ML-r²SCAN+rVV10 gives ScTl3Ga3Au3S9 (P-42m) a minimum lattice thermal conductivity of 0.385 W/(m K).